Estimates from a network trained on simulations for real and hypothetical materials:

Cu(100) contact to GdTaO₄(010) by ML-r2SCAN+rVV10 with HSE06 band edges (remark: this method failed a lab check; 4f levels left out) => barrier height ΦBn 0.94 eV
C₆H₁₈B₃Cl₆N₃Si₃ (R3c) by ML-HSE06 => estimated bandgap 6.64 eV
SSn₂ (P31m), paired Sn-on-S and S-on-Sn antisites, charge: 0 by ML-r2SCAN+rVV10 => energy cost of swapping two nearby atoms 1.01 eV
AlBCs₂O₈Ti₂ (Pna2₁) by ML-r2SCAN => orientation-averaged linear expansion coefficient α(300 K) 9.1 10⁻⁶/K
Cu₈GeSi₃Sr₄ (R3m), neutral V_Cu, μ_Cu at the Cu-rich limit by ML-r2SCAN => defect formation enthalpy ΔHf 0.54 eV
GaN/In₀.₁₂₅Al₀.₃₁₂₅Ga₀.₅₆₂₅N heterojunction, pseudomorphic on Al₀.₀₆₂₅Ga₀.₉₃₇₅N(0001) by ML-HSE06 with spin–orbit coupling (remark: this method failed a lab check) => conduction band offset ΔEc (positive if lower in GaN) -0.03 eV
Na₂HgO₂(001)/SrIn₂P₂(0001) heterostructure by ML-r2SCAN+rVV10 with HSE06 band edges => valence band offset ΔEv (positive if lower in SrIn₂P₂) -1.65 eV
a-Hf₂₃.₅Ti₆.₅Lu₂.₄Sc₁.₇O₆₆ by ML-r2SCAN with HSE06's shift (remark: a learned potential made the glass; this method failed a lab check) => estimated Tauc band gap 4.37 eV
(0001) Fe₇IrPb₃Tb surface (R3̄m) by ML-RPBE => energy of adsorption of OH (GGA-RPBE) -0.73 eV
(0001) C₂HfNb surface (R3̄m) by an ML model of the study of adsorption in HSE06 (starting from r2SCAN's structures) => energy of oxygen adsorption with the Heyd–Scuseria–Ernzerhof (HSE06) functional -1.52 eV
Ag₈Au₈Ca₈Ge₇Se₃₂Sn (P3m1) by ML-HSE06 => ε_inf 7.13
Nd2Zr3N3 (P21/m) by ML-r2SCAN => ΔEf -1.38 eV per atom
ClCs₂LaSb₄Te₁₂ (R3̄) by ML-r2SCAN+rVV10 => estimated bandgap 1.00 eV
F₆InLiMg (P321) by ML-PBEsol+U (remark: without LO-TO splitting) => maximum zone-center phonon frequency (no LO-TO splitting) 563 cm-1
lutetium orthovanadate (LuVO₄) (I4₁/a), Zr_Lu, at the chemical potential limit most favorable to the defect by ML-r2SCAN with HSE06 band edges (remark: further charges may be stable) => defect formation enthalpy with the Fermi energy at midgap -0.85 eV
CsK2Sb (Fm-3m), Sn on Sb's site, in the growth that favours it most by ML-r2SCAN+rVV10 with HSE06 band edges (remark: further charges may be stable) => defect formation enthalpy with the Fermi energy at midgap 0.42 eV